Output of a DFT surrogate for possibly hypothetical materials:

ML-r²SCAN with HSE06 band edges run on NASICON-type AgTi2P3O12, V(O) (remark: further charges may be stable) finished: (−/0) thermodynamic transition level above the valence band edge = 3.3 eV
ML-r²SCAN with HSE06 band edges run on tetragonal ErPO4, Bi(O) (remark: further charges may be stable; 4f levels left out) finished: (−/0) thermodynamic transition level above the valence band edge = 4.5 eV
ML-HSE06 run on BeCl2 [Ibam, No. 72], O(Cl) (remark: further charges may be stable) finished: (−/0) thermodynamic transition level above the valence band edge = 2.6 eV
ML-HSE06 run on Ca2SnS4 [I-42m], Sn vacancy (remark: further charges may be stable) finished: (−/0) thermodynamic transition level above the valence band edge = 2.5 eV
ML-DD-RSH-CAM run on Bi3AgS5 [C2/m, No. 12], V(S) (remark: further charges may be stable) finished: (−/0) thermodynamic transition level above the valence band edge = 0.9 eV
ML-HSE06 run on ordered ZnTe0.8S0.2 [Imm2, No. 44], C(S) (remark: further charges may be stable) finished: (−/0) thermodynamic transition level above the valence band edge = 0.3 eV
ML-DD-RSH-CAM run on BaS2 [C2/c, No. 15], Ba(S) (remark: further charges may be stable) finished: (−/0) thermodynamic transition level above the valence band edge = 2.8 eV
ML-r²SCAN with HSE06 band edges run on Ti2RhIrAs2 [Pm], Ge on As's site (remark: further charges may be stable) finished: (−/0) thermodynamic transition level above the valence band edge = 0.0 eV
ML-HSE06 run on Be3Ag6Sn4Se12S2 [P-1], Be on Sn's site (remark: further charges may be stable) finished: (−/0) thermodynamic transition level above the valence band edge = 0.2 eV
ML-HSE06 run on BiNiLa [F-43m, No. 216], Pb(Bi) (remark: further charges may be stable) finished: (−/0) thermodynamic transition level above the valence band edge = 0.0 eV
ML-r²SCAN+rVV10 with HSE06 band edges run on SbAs3Se6 [P2_1/m, No. 11], Sn(Sb) (remark: further charges may be stable) finished: (−/0) thermodynamic transition level above the valence band edge = 0.0 eV
ML-DD-RSH-CAM run on BeAs2 [C2/c, No. 15], Sn(As) (remark: further charges may be stable) finished: (−/0) thermodynamic transition level above the valence band edge = 0.1 eV